compound	space group	method	ionisation energy [eV]
Ge2Si2O7 (1 0 -1)	C2/c	ML-DFT-r2SCAN	7.33